Machine-learning estimates, not calculations

With surrogate r2SCAN, we obtain for interstitial Lu in charge state +3 in C (diamond-cubic) an energy barrier for diffusion (excluding formation) of 2.82 eV.
Calculations on Sb on the Ge sublattice adjacent to C occupying one Ge site in Ge-I with ML-HSE06 (remark: shallow levels aren't counted) yield a ε(0/-1) measured down from the conduction band edge of 0.08 eV.
Calculations on Ta_Cd bound to a nearest-neighbour Cd vacancy with charge -2 in CdTe (zinc-blende) with ML-estimated r2SCAN yield a hopping barrier for long-range diffusion of 1.44 eV.
With ML-HSE06, we obtain for a nearest-neighbor pair of Sc in place of one Mo atom and substitutional Cl on the S sublattice in bulk 2H-MoS2 a fixed-charge binding energy (q = -1) of 1.45 eV.
Calculations on P on Si's site next to interstitial vanadium (V, which isn't a vacancy) in diamond cubic Si (Fd-3m) with ML-predicted HSE06 yield a pairing energy (P(Si)⁺¹ + vanadiumᵢ⁰ + e⁻ → (P(Si)-vanadiumᵢ)⁰, > 0 is attractive) of 0.51 eV.
With ML-predicted HSE06, we obtain for Ag on the Ti sublattice paired with the Be_Ti substitutional defect at nearest-neighbour distance in rutile (TiO2) (remark: shallow levels aren't counted) a transition level for -3/-5 relative to the VBM of 1.39 eV.
With ML-HSE06, we obtain for interstitial N paired with the Ca-on-Hf substitution at nearest-neighbour distance in baddeleyite-type HfO2 a defect-pair binding energy for Ca_Hf(-2) + N_i(-3) → Ca_Hf–N_i(-5) of -0.92 eV.
With estimated HSE06, we obtain for a complex of an Al_Ti substitution and substitutional lithium on the titanium sublattice in antiferrodistortive SrTiO3 a binding energy (attraction positive) for Al_Ti(+1) + Li_Ti(-1) → Al_Ti–Li_Ti(0) of 0.73 eV.